Surrogate-model predictions

With ML-estimated r2SCAN+rVV10, we obtain for Fm-3m Pd(110) on Pm-3m Ni3Ge(110) a work of separation of 3.98 J/m².
Calculations on trigonal HfTe2 (0001)/tetragonal Nb21S8 (110) with ML-estimated r2SCAN+rVV10 yield a work of separation of 1.6 J/m².
Calculations on Fm-3m Ag(111) on Im-3m Li(100) with ML-estimated r2SCAN+rVV10 yield a work of separation of 1.55 J/m².
With ML-estimated r2SCAN+rVV10, we obtain for RuAl (110) deposited on SnO2 (101) (remark: this method failed a lab check: a work of adhesion's change between two substrates) a work of separation of 2.68 J/m².
With ML-estimated r2SCAN+rVV10, we obtain for rhombohedral NiS (10-11)/C40 NbGe2 (0001) a work of separation of 2.06 J/m².
With ML-estimated r2SCAN+rVV10, we obtain for cubic SrPd2 (110)/tetragonal AlInP2 (100) [zincblende (110)] (remark: this method failed a lab check: work of separation) a work of separation of 1.94 J/m².
With ML-estimated r2SCAN+rVV10, we obtain for orthorhombic NbB (001)/MoSi2-type TaNi2 (112) a work of separation of 5.2 J/m².
With ML-estimated r2SCAN+rVV10, we obtain for rock-salt InTe (100)/cubic YH2 (111) a work of separation of 1.35 J/m².
Calculations on orthorhombic PtGeSe (010)/orthorhombic OsP2 (101) with ML-estimated r2SCAN+rVV10 yield a work of separation of 2.24 J/m².
With ML-estimated r2SCAN+rVV10, we obtain for tetragonal SrGa4 (112)/tetragonal TaP (101) a work of separation of 2 J/m².
With ML-estimated r2SCAN+rVV10, we obtain for Fd-3m LuRh2(110) on P-3m1 Hf2N2S(01-11) (remark: this method failed a lab check: work of separation) a work of separation of 2.12 J/m².
Calculations on rhombohedral PdCoO2 (0001)/wurtz-kesterite Ag2ZnSiS4 (010) with ML-estimated r2SCAN+rVV10 (remark: this method failed a lab check: work of separation) yield a work of separation of 2.21 J/m².
With ML-estimated r2SCAN+rVV10, we obtain for Pm-3m FeRh(100) on P4/mmm TiAl(110) a work of separation of 3.74 J/m².
With ML-estimated r2SCAN+rVV10, we obtain for cubic Pd3Sn (100)/cubic Ca (110) a work of separation of 2.89 J/m².
Calculations on Immm Nb3B4(001) on Pmmn Ag3Sn(001) with ML-estimated r2SCAN+rVV10 yield a work of separation of 3.06 J/m².
Calculations on hexagonal CuS (0001)/hexagonal NbB2 (11-20) with ML-estimated r2SCAN+rVV10 yield a work of separation of 2.4 J/m².
Calculations on P-3m1 SnS2(0001) on I4/mmm Ca4As2O(001) with ML-estimated r2SCAN+rVV10 yield a work of separation of 0.67 J/m².
With ML-estimated r2SCAN+rVV10, we obtain for α-Pt2Si (101)/monoclinic LaNbO4 (110) (remark: this method failed a lab check: work of separation) a work of separation of 0.93 J/m².
With ML-estimated r2SCAN+rVV10, we obtain for orthorhombic Ag2BaSnSe4 (010)/cubic GaAs (111)A a work of separation of 0.97 J/m².
With ML-estimated r2SCAN+rVV10, we obtain for tetragonal NbTe4 (110)/bcc Nb (110) a work of separation of 2.39 J/m².
With ML-estimated r2SCAN+rVV10, we obtain for tetragonal InGaSb2 (100) [zincblende (110)]/cubic C (111) a work of separation of 2.72 J/m².
Calculations on Cmcm HfSi2(010) on Fm-3m YSe(100) with ML-estimated r2SCAN+rVV10 yield a work of separation of 1.99 J/m².
Calculations on hexagonal TaB2 (10-11)/rhombohedral CuGaO2 (01-12) with ML-estimated r2SCAN+rVV10 (remark: this method failed a lab check: work of separation) yield a work of separation of 1.18 J/m².
With ML-estimated r2SCAN+rVV10, we obtain for Im-3m Mo(111) on Pm-3n Nb3Au(111) a work of separation of 5.6 J/m².
With ML-estimated r2SCAN+rVV10, we obtain for cubic Pd3Sn (100)/trigonal CaZn2P2 (10-11) (remark: this method failed a lab check: work of separation) a work of separation of 2 J/m².
Calculations on orthorhombic Bi2TeO5 (100)/cubic AgCl (100) with ML-estimated r2SCAN+rVV10 yield a work of separation of 0.54 J/m².
Calculations on rhombohedral BaTiO3 (11-20)/trigonal GeO2 (10-10) with ML-estimated r2SCAN+rVV10 yield a work of separation of 2.3 J/m².
With ML-estimated r2SCAN+rVV10, we obtain for antifluorite Ir2P (111)/orthorhombic Ag3AsS4 (010) (remark: this method failed a lab check: work of separation) a work of separation of 1.62 J/m².
With ML-estimated r2SCAN+rVV10, we obtain for cubic GaP (110)/cubic Rb3AuO (110) a work of separation of 0.46 J/m².
With ML-estimated r2SCAN+rVV10, we obtain for antiperovskite Ti3InN (111)/bcc Li (111) a work of separation of 2.09 J/m².
Calculations on P63mc CdSe(10-10) on Pnma SrCaGe(001) with ML-estimated r2SCAN+rVV10 yield a work of separation of 1.14 J/m².
Calculations on P-3m1 La2O2S(01-11) on Amm2 BaTiO3(100) with ML-estimated r2SCAN+rVV10 yield a work of separation of 1.62 J/m².